The following values are all machine-learning estimates of the named functional's results, rather than calculations or measurements. Some random noise has been added.

Estimated neutral-state binding energy for Cl at an interstitial site in the first coordination shell of Pt on the Zn sublattice in zinc-blende ZnTe (surrogate HSE06): 2.17 eV.
Surrogate r2SCAN+rVV10 puts the work of separation after relaxation for the TiN(001)/Hf-ended SrHfO3(101) (orthorhombic perovskite structure) interface with an amount of H equivalent to 1/4 ML (remark: this method failed a lab check: a work of adhesion's change between two substrates) at 1.9 J/m².
The table lists the surrogate HSE06 defect-pair binding energy (all species neutral, positive for attraction) for In0.5Ga0.5As, with In and Ga in alternate (001) planes (the real alloy is mostly random) containing a single P atom replacing As and a vacancy left by a missing Ga atom as nearest neighbours as 0.4 eV.
In surrogate r2SCAN, the bulk-to-interface transfer energy (dopant energy at the best interface site minus that in the semiconductor) associated with B at a site normally held by Ge at the junction of Pd5B2 and Ge(001) (remark: an idealized interface) is -0.1 eV.
In the surrogate r2SCAN description of the Zn_i defect at the interface of Lu on Si(110) (remark: an idealized interface), the interface segregation energy (lowest-energy interface site minus semiconductor bulk site) is about -2.5 eV.
Q: What is the surrogate HSE06 binding energy (energy released when two neutral defects form a neutral pair) for La substituting for Ga paired with an extra Ru atom between lattice sites at nearest-neighbour distance in GaP? A: 1.1 eV.
If surrogate r2SCAN is used for the Mn_i defect at the interface of PtGe on Si(111) (remark: an idealized interface), the resulting interfacial segregation energy is -0.9 eV.
Next is one Au atom in place of a host Te atom and the Ge_Te substitutional defect on neighbouring sites in monolayer MoTe2, where surrogate HSE06 puts the neutral complex binding energy at 1.1 eV.
Surrogate r2SCAN+rVV10 puts the film-substrate work of separation (including relaxation, with the impurity remaining on the surface where it is more stable) for Pt(001) on La2SiO5(100) (X1 oxyorthosilicate structure) with 1/2 ML of O between them (remark: this method failed a lab check: a work of adhesion's change between two substrates) at 1.30 J/m².
This section concerns a single Ge vacancy in quartz-type GeO2 after capturing one Na atom in an interstitial position, whose pair binding strength (energy by which the neutral pair lies below its separate neutral constituents) in surrogate HSE06 is 5.4 eV.
